Estimates, from a fitted model

# ML-estimated electron affinity χ [electronvolts]
Zn3Ga4As5P: 4.04
RbHoAl2Se6Ag2: 2.71
Rb4Mg2AlI11: 1.99
RbSnBr3: 3.34
Ir0.96Rh0.04Br3: 4.94